Surrogate-model predictions

According to ML-predicted HSE06, the nearest-neighbour configuration of Al substituting for C and an extra Na atom between lattice sites in 4H-SiC has a binding energy (positive if they attract) (between neutral defects) of 2.66 eV.